# Predictions of a model fitted to DFT

## amorphous Sb24In11Se65
ML-r²SCAN with HSE06's shift results
remark: a learned potential made the glass; this method failed a lab check
predicted optical band gap Eg from the Tauc plot: 1.31 eV

## amorphous Ti42Se40Ge12Al6 oxide
ML-r²SCAN with HSE06's shift results
remark: a learned potential made the glass; this method failed a lab check
predicted optical band gap Eg from the Tauc plot: 4.10 eV

## amorphous Ni37W37Ti26 oxide
ML-r²SCAN with HSE06's shift results
remark: a learned potential made the glass; this method failed a lab check
predicted optical band gap Eg from the Tauc plot: 4.04 eV

## Hf₀.₇₃Ti₀.₁₂La₀.₀₉Nb₀.₀₆O₁.₉₈₅ glass
ML-r²SCAN with HSE06's shift results
remark: a learned potential made the glass; this method failed a lab check
predicted optical band gap Eg from the Tauc plot: 4.38 eV

## amorphous Si70Te30 oxide
ML-r²SCAN with HSE06's shift results
remark: a learned potential made the glass; this method failed a lab check
predicted optical band gap Eg from the Tauc plot: 4.09 eV

## amorphous Si26Ge37S37
ML-r²SCAN with HSE06's shift results
remark: a learned potential made the glass; this method failed a lab check
predicted optical band gap Eg from the Tauc plot: 1.08 eV

## Si₀.₅₁B₀.₄₂P₀.₀₇O₁.₈₂₅ glass
ML-r²SCAN with HSE06's shift results
remark: a learned potential made the glass; this method failed a lab check
predicted optical band gap Eg from the Tauc plot: 8.10 eV

## Te₀.₅₃Si₀.₄₂Mg₀.₀₅O₁.₉₅ glass
ML-r²SCAN with HSE06's shift results
remark: a learned potential made the glass; this method failed a lab check
predicted optical band gap Eg from the Tauc plot: 3.78 eV

## Ge₅₇Mg₅P₁₃S₂₅ glass
ML-r²SCAN with HSE06's shift results
remark: a learned potential made the glass; this method failed a lab check
predicted optical band gap Eg from the Tauc plot: 0.62 eV

## Zr₀.₄₅Al₀.₂₁Sr₀.₁₈Ga₀.₁₆O₁.₆₃₅ glass
ML-r²SCAN with HSE06's shift results
remark: a learned potential made the glass; this method failed a lab check
predicted optical band gap Eg from the Tauc plot: 5.32 eV

## Ge₁₀Sb₃₁Se₅₉ glass
ML-r²SCAN with HSE06's shift results
remark: a learned potential made the glass; this method failed a lab check
predicted optical band gap Eg from the Tauc plot: 1.39 eV

## amorphous Ta19Te81
ML-r²SCAN with HSE06's shift results
remark: a learned potential made the glass; this method failed a lab check
predicted optical band gap Eg from the Tauc plot: 0.90 eV

## Y₀.₈Si₀.₂O₁.₆ glass
ML-r²SCAN with HSE06's shift results
remark: a learned potential made the glass; this method failed a lab check
predicted optical band gap Eg from the Tauc plot: 5.60 eV

## Ge₂₀S₇₅Zn₅ glass
ML-r²SCAN with HSE06's shift results
remark: a learned potential made the glass; this method failed a lab check
predicted optical band gap Eg from the Tauc plot: 2.39 eV

## S₄₁Sb₅₀Ta₉ glass
ML-r²SCAN with HSE06's shift results
remark: a learned potential made the glass; this method failed a lab check
predicted optical band gap Eg from the Tauc plot: 0.76 eV

## amorphous Si63Zr37 oxynitride with 80% N
ML-r²SCAN with HSE06's shift results
remark: a learned potential made the glass; this method failed a lab check
predicted optical band gap Eg from the Tauc plot: 3.36 eV

## Hf₀.₅₂Sr₀.₂₈Nb₀.₂O₁.₈₂ glass
ML-r²SCAN with HSE06's shift results
remark: a learned potential made the glass; this method failed a lab check
predicted optical band gap Eg from the Tauc plot: 4.70 eV

## Si₀.₅₃Ti₀.₁₉Ge₀.₁₅Ta₀.₁₃O₂.₀₆₅ glass
ML-r²SCAN with HSE06's shift results
remark: a learned potential made the glass; this method failed a lab check
predicted optical band gap Eg from the Tauc plot: 4.81 eV

## Ge₀.₆₆B₀.₃₄O₁.₈₃ glass
ML-r²SCAN with HSE06's shift results
remark: a learned potential made the glass; this method failed a lab check
predicted optical band gap Eg from the Tauc plot: 5.50 eV

## Ge₀.₄₁Al₀.₂₈Zr₀.₁₉Y₀.₁₂O₁.₈ glass
ML-r²SCAN with HSE06's shift results
remark: a learned potential made the glass; this method failed a lab check
predicted optical band gap Eg from the Tauc plot: 5.13 eV

## Si₀.₃₆Zn₀.₂₆W₀.₂₄Sn₀.₁₄O₁.₉₈ glass
ML-r²SCAN with HSE06's shift results
remark: a learned potential made the glass; this method failed a lab check
predicted optical band gap Eg from the Tauc plot: 4.33 eV

## As₃Sb₃₆Se₆₁ glass
ML-r²SCAN with HSE06's shift results
remark: a learned potential made the glass; this method failed a lab check
predicted optical band gap Eg from the Tauc plot: 1.38 eV

## As₄₆Sb₃₂Se₂₂ glass
ML-r²SCAN with HSE06's shift results
remark: a learned potential made the glass; this method failed a lab check
predicted optical band gap Eg from the Tauc plot: 0.57 eV

## Hf₀.₈₈Si₀.₁₂O₂ glass
ML-r²SCAN with HSE06's shift results
remark: a learned potential made the glass; this method failed a lab check
predicted optical band gap Eg from the Tauc plot: 5.58 eV

## Hf₀.₆₅Si₀.₂₆Pb₀.₀₉O₁.₉₁ glass
ML-r²SCAN with HSE06's shift results
remark: a learned potential made the glass; this method failed a lab check
predicted optical band gap Eg from the Tauc plot: 4.98 eV

## La₀.₈₄Lu₀.₁₆O₁.₅ glass
ML-r²SCAN with HSE06's shift results
remark: a learned potential made the glass; this method failed a lab check
predicted optical band gap Eg from the Tauc plot: 4.85 eV

## In₀.₄₉W₀.₂₅Hf₀.₁₈Ga₀.₀₈O₁.₉₆₅ glass
ML-r²SCAN with HSE06's shift results
remark: a learned potential made the glass; this method failed a lab check
predicted optical band gap Eg from the Tauc plot: 3.84 eV

## Zr₀.₆₇Si₀.₁₉K₀.₁₄O₁.₇₉ glass
ML-r²SCAN with HSE06's shift results
remark: a learned potential made the glass; this method failed a lab check
predicted optical band gap Eg from the Tauc plot: 5.31 eV

## Se₄₆Te₄₆Y₈ glass
ML-r²SCAN with HSE06's shift results
remark: a learned potential made the glass; this method failed a lab check
predicted optical band gap Eg from the Tauc plot: 0.80 eV

## amorphous Co79Ge11Ti10 oxide
ML-r²SCAN with HSE06's shift results
remark: a learned potential made the glass; this method failed a lab check
predicted optical band gap Eg from the Tauc plot: 3.84 eV

## amorphous Ag65Ca35 oxide
ML-r²SCAN with HSE06's shift results
remark: a learned potential made the glass; this method failed a lab check
predicted optical band gap Eg from the Tauc plot: 2.13 eV

## amorphous Te78Zr22 oxynitride with 14% N
ML-r²SCAN with HSE06's shift results
remark: a learned potential made the glass; this method failed a lab check
predicted optical band gap Eg from the Tauc plot: 3.27 eV